Neural-network predictions (not calculations)

Compound	Space group	Functional	Result
In₄Ag₇Sb₈Pd	Cmcm	ML-r2SCAN meta-GGA	formation energy from the elements 0.0 eV/atom
Zn₃Pt₂RhBa₃	Pnnm	ML-r2SCAN meta-GGA	shear modulus 21 GPa